Approximate values from a learned model (not calculations).

Calculations on Ti5Y in Ibam with ML-r2SCAN yield a plasma frequency of 2.20 eV. Calculations on Au2ZrVS6 in Cm with ML-r2SCAN yield a plasma frequency of 1.05 eV. With ML-r2SCAN, we obtain for TaIr3Pd2 in P-3m1 a plasma frequency of 4.68 eV. With ML-r2SCAN+rVV10, we obtain for GeNbTe4 in Cmc21 a plasma frequency of 1.99 eV. With ML-r2SCAN, we obtain for EuCdCu2Ag2 in C2/c a plasma frequency of 4.54 eV. With ML-r2SCAN, we obtain for Ti6Rh5Cu in Immm a plasma frequency of 3.78 eV. Calculations on Ca3Ga3OsRh2 in Cmcm with ML-r2SCAN yield a plasma frequency of 3.04 eV. Calculations on Ti3Pd12Ag in P4/mmm with ML-r2SCAN yield a plasma frequency of 3.30 eV. With ML-r2SCAN, we obtain for La2Pt3InSn4 in P-4m2 a plasma frequency of 4.09 eV. Calculations on La3Ni5Bi in Imma with ML-r2SCAN yield a plasma frequency of 2.12 eV. Calculations on Y2NbV2 in Fdd2 with ML-r2SCAN yield a plasma frequency of 1.75 eV. Calculations on ZrNiGe in Pnma with ML-r2SCAN yield a plasma frequency of 1.15 eV. With ML-r2SCAN, we obtain for VNi12Sn3 in P4/mmm a plasma frequency of 1.86 eV. With ML-r2SCAN, we obtain for Nb5Pt4Cu in P21/m a plasma frequency of 4.64 eV. With ML-r2SCAN, we obtain for Sr15PPt3Rh3 in P2/m a plasma frequency of 1.76 eV. Calculations on AgIn4Ga2 in Cc with ML-r2SCAN yield a plasma frequency of 5.13 eV. Calculations on AuBe in Pm-3m with ML-r2SCAN+rVV10, from the Fermi surface yield a direction-averaged plasma frequency of 9.64 eV. With ML-r2SCAN, we obtain for Y4Ag3Ge6W3Au2 in P-3m1 a plasma frequency of 2.49 eV. Calculations on YMgZn3 in P42/mmc with ML-r2SCAN yield a plasma frequency of 4.97 eV. Calculations on Mn4GeAs3 in Pmm2 with ML-r2SCAN yield a plasma frequency of 4.23 eV. With ML-r2SCAN, we obtain for Sr6MgGa6Rh2 in C2/m a plasma frequency of 2.55 eV. With ML-r2SCAN, we obtain for Zr2Fe3Ni in R-3m a plasma frequency of 3.12 eV. With ML-r2SCAN, from the Fermi surface, we obtain for CaPtInSn in C2/m a direction-averaged plasma frequency of 4.31 eV. With ML-r2SCAN, we obtain for YIrP in P213 a plasma frequency of 2.02 eV. With ML-r2SCAN, we obtain for Ru4Al3Si in P-42m a plasma frequency of 6.39 eV. Calculations on Co3NiP4 in Pm with ML-r2SCAN+rVV10, from the Fermi surface yield a direction-averaged plasma frequency of 3.46 eV. With ML-r2SCAN, we obtain for Ca3Cr2Ga15Pt10Rh in Cmmm a plasma frequency of 3.22 eV. Calculations on GaSn6Ge2Pd3Pt6 in P4/mmm with ML-r2SCAN+rVV10 yield a plasma frequency of 5.12 eV. Calculations on Sc6P2AuSe3 in C2/m with ML-r2SCAN yield a plasma frequency of 2.51 eV. Calculations on Ca4Al5Ge15Pd8 in P2/c with ML-r2SCAN yield a plasma frequency of 2.85 eV. With ML-r2SCAN, we obtain for LaO2SnTe in P4/nmm a plasma frequency of 3.25 eV. Calculations on MgZr4Ag in P4/mmm with ML-r2SCAN yield a plasma frequency of 3.27 eV.